B4MoO12SrW2 (C2, #5) was studied in ML-r²SCAN+U, where its mean sound speed equals 3.36 km/s.

Within ML-r²SCAN+U+rVV10, Cs2PuO2Br4 (Fdd2) is found to have a mean sound speed of 1.24 km/s.

Mg4MnO5 (P2/c, #13) was studied in ML-r²SCAN+U, where its mean sound speed equals 5.97 km/s.

Within ML-r²SCAN, ZrGa4Ni9Sn (Ama2) is found to have a mean sound speed of 3.00 km/s.

Within ML-r²SCAN, Au6Ir2Pt (C2/m, #12) is found to have a mean sound speed of 1.59 km/s.

Al2CoLu (Cmcm, #63) was studied in ML-r²SCAN, where its mean sound speed equals 3.10 km/s.

Within ML-r²SCAN, Co5IrTi4 (P4/mmm, #123) is found to have a mean sound speed of 3.64 km/s.

Within ML-r²SCAN+U, NiO8S2Sr (C2/m, #12) is found to have a mean sound speed of 3.51 km/s.

Within ML-r²SCAN, InCr2Se4 (R-3m) is found to have a mean sound speed of 2.09 km/s.

Hf4Rh4V2Y5 (P3c1, #158) was studied in ML-r²SCAN, where its mean sound speed equals 2.34 km/s.

MnAl2VGa3Mo3 (Imm2) was studied in ML-r²SCAN, where its mean sound speed equals 3.89 km/s.

Within ML-r²SCAN, Ag3AlSe4 (I-42m, #121) is found to have a mean sound speed of 1.33 km/s.

Within ML-r²SCAN, N4SrWZn2 (I-42m, #121) is found to have a mean sound speed of 3.09 km/s.

Within ML-r²SCAN, PtSi2Y2 (C2/m, #12) is found to have a mean sound speed of 3.36 km/s.

HfNiTe3 (P-6m2, #187) was studied in ML-r²SCAN, where its mean sound speed equals 1.82 km/s.

AgSe4Y5 (C2/m, #12) was studied in ML-r²SCAN, where its mean sound speed equals 2.87 km/s.